Properties predicted by machine learning for possibly hypothetical materials (not calculations):

When NaYSe2 in R-3m is calculated with ML-HSE, the electronic permittivity is 5.3. We ran ML-r²SCAN on Sr₂Mg₂Cd₂Te₃Se₃ in Cmc2₁, #36 and found that its electronic permittivity by r2SCAN is 5.9. We ran ML-HSE on dicesium hexachloroplutonate (Cs₂PuCl₆) in P3̄m1, #164 and found that its electronic permittivity is 2.9. When RbLi₂AsO₄ in R3m, #160 is calculated with ML-r²SCAN, the electronic permittivity is 2.6. When K₃Cu₂O₄ in Cmcm, #63 is calculated with ML-r²SCAN, the electronic permittivity by r2SCAN is 4.0. We ran ML-r²SCAN on Ba5Y5Zn3O9F15 in P-6 and found that its electronic permittivity is 3.1. We ran ML-r²SCAN on C₁₆H₂₃N₃O₆ in P1, #1 and found that its electronic permittivity by r2SCAN is 2.6. We ran ML-HSE on Li4MoO5 in C2/c and found that its electronic permittivity is 3.8. We ran ML-r2SCAN and r2SCAN+rVV10 on Ag₃Al₃GeSe₈ in Pca2₁, #29 and found that its electronic permittivity is 6.3. We ran ML-r²SCAN on Cd3In4Se9 in P-1 and found that its electronic permittivity is 6.8. We ran ML-r2SCAN and HSE06 on Ba₂CrVS₆ in I4̄m2, #119 and found that its electronic permittivity is 6.7. We ran ML-r²SCAN on KAgCuNbSe₄ in Ama2, #40 and found that its electronic permittivity is 5.5. We ran ML-HSE on cobalt dicyanamide (CoC₄N₆) in P4₂/mmc, #131 and found that its electronic permittivity is 2.7. We ran ML-HSE on NaSmSe₂ in R3̄m, #166 and found that its electronic permittivity is 5.4. When K₃SiS₃ in C2/m, #12 is calculated with ML-r2SCAN+rVV10 and HSE06, the electronic permittivity is 3.4. We ran ML-HSE on ordered VI₂.₅Br₂.₅ in Fd3̄m, #227 and found that its electronic permittivity is 7.3. We ran ML-HSE on Cs₁₂Ge₂Te₆Se₉S₉ in Pnma, #62 and found that its electronic permittivity is 4.4. We ran ML-HSE on PbFeV₄O₁₂ in C2, #5 and found that its electronic permittivity is 4.4. When RaSr₂(PO₄)₂ in R3̄m, #166 is calculated with ML-r²SCAN, the electronic permittivity by r2SCAN is 3.0. When RbTeCN in Ima2, #46 is calculated with ML-r²SCAN, the electronic permittivity by r2SCAN is 3.2. We ran ML-HSE on Ba3Mg5InTe2P5 in P4/nmm and found that its electronic permittivity is 7.1. We ran ML-r2SCAN+U and HSE06 on Ba₃Mn₄PbO₁₀ in Pnma, #62 and found that its electronic permittivity is 5.0. We ran ML-r²SCAN on Rb₄WS₅ in P2₁, #4 and found that its electronic permittivity is 3.9. When Na₅Al₃Si₂S₆O₅ in P2₁, #4 is calculated with ML-GGA-PBEsol, the electronic permittivity is 3.2. When Mg₄Si₃GeN₈ in P1, #1 is calculated with ML-r²SCAN, the electronic permittivity is 4.2. We ran ML-HSE on AuAlCr₄S₈ in F4̄3m, #216 and found that its electronic permittivity is 8. We ran ML-r2SCAN+U and HSE06 on Mn₃(VO₄)₂ in P2₁/c, #14 and found that its electronic permittivity is 4.3. When La₃TiO₆ in Cmc2₁, #36 is calculated with ML-HSE, the electronic permittivity is 4.2. We ran ML-r²SCAN on Sb₇AsO₈F₈ in P4₁22, #91 and found that its electronic permittivity by r2SCAN is 3.6. When NaIrF₆ in R3̄, #148 is calculated with ML-HSE, the electronic permittivity is 2.3. We ran ML-HSE on Zr₃O₃N₂ in Cmc2₁, #36 and found that its electronic permittivity is 5.0. We ran ML-r2SCANh on Ba2Hf6TiO16 in P-1 and found that its electronic permittivity is 3.9.